# Neural-network predictions for possibly hypothetical materials (not simulated directly)

At the ML-DFT (r2SCAN) level, intermetallic ZrTaAu (P4/nmm, #129) shows an estimated bandgap of 0.00 eV.
According to ML-DFT (r2SCAN), P2Ir5Mg5 (Pmmm, #47) has an estimated bandgap of 0.00 eV.
According to ML-DFT (r2SCAN), intermetallic Ba4IrIn (C2/c, #15) has an estimated bandgap of 0.00 eV.
According to ML-r2SCAN+rVV10, the gold vanadium telluride AuV2Te4 (Cm, #8) has an estimated bandgap of 0.00 eV.